Machine-learning estimates, not calculations

diamond, Pt(C) diffusing via V(C) [0]; ML-predicted r2SCAN; migration energy 8.13 eV
zinc-blende ZnTe, Zn-site Sr with an adjacent Zn vacancy in charge state -2; ML-r2SCAN; activation energy for migration 1.66 eV
SiGe, diffusing S interstitials with charge +1, ordered zinc-blende; surrogate r2SCAN; migration energy 1.39 eV
Mo [Im-3m], Nb_Mo–V_Mo pair, bcc; estimated r2SCAN; hopping barrier for long-range diffusion 1.5 eV
cuprite Cu2O, +1 state of the K interstitial; ML-estimated r2SCAN; migration barrier 0.25 eV
AlN [P63mc], +2 state of interstitially diffusing Co, wurtzite; ML-HSE06; long-range migration barrier 1.68 eV
GaP, diffusing Br interstitials [-1], zinc-blende; ML-predicted r2SCAN; energy barrier for diffusion (excluding formation) 0.88 eV
In2O3 [Ia-3], interstitial nickel diffusion, bixbyite, charge +1; ML-estimated r2SCAN; rate-limiting migration barrier 0.66 eV
zinc-blende ZnSe, interstitial P atom in charge state 0; ML-estimated r2SCAN; long-range migration barrier 0.76 eV
Y3Al5O12 [Ia-3d], Be in interstitial configuration carrying total charge +2, garnet; ML-r2SCAN; migration barrier 0.86 eV
Si [Fd-3m], Cd on Si moving with a neighbouring V_Si [0], diamond-cubic; estimated HSE06; hopping barrier for long-range diffusion 1.9 eV
BN [P63/mmc], Se interstitial with charge 0, hexagonal; estimated r2SCAN; energy barrier for diffusion (excluding formation) 0.13 eV
SnO [P4/nmm], migration of interstitial K, tetragonal, charge +1; estimated r2SCAN; energy barrier for diffusion (excluding formation) 0.61 eV
CoSi2 [Fm-3m], interstitial He diffusion, fluorite-type; ML-r2SCAN; rate-limiting migration barrier 0.32 eV
wurtzite GaN, interstitial Ti [0]; ML-predicted HSE06; migration barrier 1.81 eV
BeO, substitutional As on the O sublattice diffusing with a O vacancy in charge state +1, wurtzite; surrogate r2SCAN; migration barrier 3.29 eV
rutile TiO2, Y_Ti–V_Ti pair carrying total charge -5; estimated r2SCAN; hopping barrier for long-range diffusion 1.96 eV
bulk 2H-MoS2, Sb interstitial [+1]; estimated r2SCAN; migration enthalpy 0.9 eV
InGaAs2 [P-4m2], F_As–V_As pair with charge +1, ordered zinc-blende; ML-r2SCAN; rate-limiting migration barrier 2.29 eV
crystalline InGaZnO4, with Ga and Zn ordered in rows, P interstitial with charge +3; ML-predicted r2SCAN; diffusion barrier 1.75 eV
GeO2 [P3121], mobile interstitial W in the +3 charge state, α-quartz; ML-r2SCAN; kinetic barrier to long-range diffusion 1.47 eV
Ag [Fm-3m], In on Ag moving with a neighbouring V_Ag, fcc; surrogate r2SCAN; migration enthalpy 0.81 eV
HfZrO4 [Pc], Mn interstitial, q = +3, ordered ferroelectric; surrogate HSE06; kinetic barrier to long-range diffusion 2.47 eV
WS2 [P63/mmc], As migration by the interstitial mechanism, bulk 2H, charge +1; ML-predicted r2SCAN; migration barrier 0.99 eV
WC-type TaN, Re_N–V_N complex; ML-estimated r2SCAN; migration barrier 4.89 eV
Sc2O3 [Ia-3], +6 state of the W interstitial, bixbyite; ML-r2SCAN; migration barrier 2.5 eV
monoclinic HfO2, diffusing Ru interstitials with charge +2; estimated HSE06; long-range migration barrier 3.86 eV
Ga2O3 [C2/m], -1 state of Ta_Ga bound to a nearest-neighbour Ga vacancy, β-phase; ML-HSE06; activation energy for migration 2.74 eV
TiN [Fm-3m], Hf_N–V_N complex, rock-salt; surrogate r2SCAN; migration barrier 3.96 eV
BAs, Ca interstitial, q = +2, zinc-blende; surrogate r2SCAN; long-range migration barrier 2.04 eV
fcc Al, As_Al–V_Al pair; surrogate r2SCAN; migration barrier 0.81 eV
ZnS [F-43m], Ta migration by the vacancy mechanism, zinc-blende, on Zn's site, paired with a vacancy of Zn, charge +1; ML-HSE06; kinetic barrier to long-range diffusion 1.81 eV